# Approximate values from a learned model for materials that may not exist

We ran ML-HSE06 + spin-orbit coupling on the AlSb–In0.6875Ga0.3125As0.5625Sb0.4375 heterointerface, (001) orientation, at the in-plane lattice constant of AlSb (remark: this method failed a lab check) and found that its electron barrier from the first layer into the second is -1.21 eV.

We ran ML-HSE06 + spin-orbit coupling on the InGaP (68.75% In)–AlGaAs (37.5% Al) heterointerface, (001) orientation, at the in-plane lattice constant of GaAs (remark: this method failed a lab check) and found that its electron barrier from the first layer into the second is 0.34 eV.

When the InGaAs (25% In)–AlAs heterointerface, (001) orientation, at the in-plane lattice constant of In0.625Al0.375P is calculated with ML-HSE06 + spin-orbit coupling (remark: this method failed a lab check), the electron barrier from the first layer into the second is 0.42 eV.

We ran ML-HSE06 + spin-orbit coupling on the In0.5Ga0.5As0.9375Sb0.0625–In0.4375Al0.5625As0.5P0.5 heterointerface, (001) orientation, at the in-plane lattice constant of InP (remark: this method failed a lab check) and found that its electron barrier from the first layer into the second is 0.73 eV.

We ran ML-HSE06 + spin-orbit coupling on Hg0.3125Zn0.6875Se0.5625Te0.4375/InP on InP(001) (remark: this method failed a lab check) and found that its electron barrier from the first layer into the second is 0.03 eV.

We ran ML-HSE06 + spin-orbit coupling on the InP–InGaP (93.75% In) heterointerface, (001) orientation, at the in-plane lattice constant of InAs (remark: this method failed a lab check) and found that its electron barrier from the first layer into the second is 0.00 eV.

When In0.75Ga0.25As0.8125Sb0.1875/AlAs0.1875P0.0625Sb0.75 on GaSb(001) is calculated with ML-HSE06 + spin-orbit coupling (remark: this method failed a lab check), the electron barrier from the first layer into the second is 1.14 eV.

We ran ML-HSE06 + spin-orbit coupling on the Ge–Al0.375Ga0.625P0.6875Sb0.3125 heterointerface, (001) orientation, at the in-plane lattice constant of Al0.125Ga0.875As0.75Sb0.25 (remark: this method failed a lab check) and found that its electron barrier from the first layer into the second is 0.28 eV.

When Si0.125Ge0.875/Ge on Si0.75Ge0.25(001) is calculated with ML-HSE06 + spin-orbit coupling (remark: this method failed a lab check), the electron barrier from the first layer into the second is 0.05 eV.

When the GeSn (3.125% Sn)–Si heterointerface, (110) orientation, at the in-plane lattice constant of Ge is calculated with ML-HSE06 + spin-orbit coupling (remark: this method failed a lab check), the electron barrier from the first layer into the second is -0.40 eV.

We ran ML-HSE06 + spin-orbit coupling on the HgCdTe (50% Hg)–CdSe heterointerface, (001) orientation, at the in-plane lattice constant of GaAs (remark: this method failed a lab check) and found that its electron barrier from the first layer into the second is 0.04 eV.

We ran ML-HSE06 + spin-orbit coupling on the InGaP (75% In)–GaSb heterointerface, (001) orientation, at the in-plane lattice constant of In0.3125Al0.6875P (remark: this method failed a lab check) and found that its electron barrier from the first layer into the second is 0.12 eV.

When the SiGe (56.25% Ge)–SiGe (40.625% Ge) heterointerface, (001) orientation, at the in-plane lattice constant of Si0.875Sn0.125 is calculated with ML-HSE06 + spin-orbit coupling (remark: this method failed a lab check), the electron barrier from the first layer into the second is -0.15 eV.

We ran ML-HSE06 + spin-orbit coupling on the SiGe (21.875% Ge)–InAlP (6.25% In) heterointerface, (001) orientation, at the in-plane lattice constant of Si0.125Ge0.875 (remark: this method failed a lab check) and found that its electron barrier from the first layer into the second is 0.16 eV.

We ran ML-HSE06 + spin-orbit coupling on ZnO/Al0.0625Ga0.9375N on ZnO(0001) (remark: this method failed a lab check) and found that its electron barrier from the first layer into the second is 0.36 eV.

We ran ML-HSE06 + spin-orbit coupling on the SiGe (90.625% Ge)–In0.625Al0.375As0.8125P0.1875 heterointerface, (001) orientation, at the in-plane lattice constant of InP (remark: this method failed a lab check) and found that its electron barrier from the first layer into the second is 0.24 eV.